# ML estimates for known or invented materials (not calculations)

potassium diselenide (P6̄2m, no. 189) was studied in ML-r2SCAN+rVV10, where its shear elastic modulus equals 9.4 GPa.
LaNi3Ta2 (Imma) was studied in ML-DFT-r2SCAN, where its shear elastic modulus equals 47.4 GPa.
NbRu4Sn3 (I4/mmm) was studied in ML-DFT-r2SCAN, where its shear elastic modulus equals 75 GPa.
Within ML-r2SCAN+rVV10, NH4VO2(MoO4)·3H2O (P21) is found to have a shear elastic modulus of 15.1 GPa.
As₃MgO₁₂TiV (P1̄, no. 2) was studied in ML-r2SCAN+U, where its shear elastic modulus equals 55 GPa.
Within ML-r2SCAN+rVV10, Ag₁₂S₁₂SmTb₃ (Pnn2, no. 34) is found to have a shear elastic modulus of 19.7 GPa.
Within ML-r2SCAN+rVV10, AsHF4 (Fmm2) is found to have a shear elastic modulus of 6.9 GPa.
Cd₃Li₅Mn₂Rb₇Rh₂Se₁₄ (C2, no. 5) was studied in ML-r2SCAN+rVV10, where its shear elastic modulus equals 14.0 GPa.
Within ML-r2SCAN+rVV10, RbHfF5 (P21/c) is found to have a shear elastic modulus of 21.8 GPa.
Within ML-DFT-r2SCAN, NiPd₄Sb₃Sr₂ (P4̄m2, no. 115) is found to have a shear elastic modulus of 20.9 GPa.
Ca8Sn2Bi (C2/m) was studied in ML-DFT-r2SCAN, where its shear elastic modulus equals 17.5 GPa.
Within ML-r2SCAN+rVV10, H₇Mg₂Na₂Rb (I4/mmm, no. 139) is found to have a shear elastic modulus of 24.6 GPa.